cubic SbN [P213, no. 198]; ML-DFT (r2SCAN); static dielectric constant κ: 18.4